rhombohedral aluminium monotelluride (AlTe) (No. 166) by ML-r2SCAN and r2SCAN+rVV10 → lattice contribution to the permittivity ε_latt 1.45